Estimates, from a fitted model

The ML-estimated rigidity modulus shown by Ca10 O25 V6 is 30.9 GPa.
Cr4 Li2 O13 (ML-estimated modulus of rigidity: 21 GPa)